Compound  Space group  Functional  VBM depth below vacuum [eV]
YInWO₆(111) slab  C2, No. 5  ML-r²SCAN  6.97